Neither calculated nor measured, every value below is a machine-learned model's estimate of what the named method would find. Some random noise has been added.

When Ge at a site normally held by Ga paired with the As_N substitutional defect at nearest-neighbour distance in GaN (P63mc) is treated with ML-HSE06, the pair dissociation energy (energy needed to split the neutral pair into isolated neutral defects) is 0.4 eV.
Note on the N_O substitutional defect next to Cl on the O sublattice in zircon, ZrSiO4 (remark: all defects neutral): defect-defect binding energy with ML-HSE06 is 4.0 eV.
For a system consisting of the Na interstitial and vanadium at a site normally held by Ge side by side in GeO2 (P42/mnm), the ML-HSE06 pairing energy (isolated neutral defects minus neutral pair, positive if bound) is 1.4 eV.
In this work, the binding energy (neutral pair relative to its separate neutral parts, positive if bound) for the first-neighbour pair formed by Co substituting for In and Sc at an interstitial site in In0.5Ga0.5As, with In and Ga in alternate (001) planes (the real alloy is mostly random) at the ML-HSE06 level is 1.02 eV.
With exchange and correlation described by ML-HSE06, the binding energy (drop in energy from two distant neutral defects to one neutral pair) for the In monovacancy next to Li occupying one Ga site in InGaAs2 (P-4m2) is 1.3 eV.
Estimated pairing energy (isolated neutral defects minus neutral pair, positive if bound) for the Ni_Ga substitutional defect and a single Br atom replacing N side by side in GaN (P63mc) (ML-HSE06): 2.5 eV.
Result for Ba at a site normally held by Zn paired with one Ge atom in place of a host Zn atom at nearest-neighbour distance in ZnSe (remark: all defects neutral), ML-HSE06 level, pairwise binding energy: 0.7 eV.
